Approximate values from a learned model.

Within ML-DFT (r2SCAN), Zr2Si in contact with CdS (0001) is found to have an interfacial energy per unit area (γ_int) of -0.8 J m⁻².

Within ML-DFT (r2SCAN), Zr2Ni in contact with O-terminated diamond (100) is found to have an interfacial energy per unit area (γ_int) of -5.9 J m⁻².

Within ML-DFT (r2SCAN), Ti2N in contact with InP (100) is found to have an interfacial energy per unit area (γ_int) of 0.4 J m⁻².

WB on GaN(10-10) was studied in ML-DFT (r2SCAN), where its interfacial energy per unit area (γ_int) equals 2.3 J m⁻².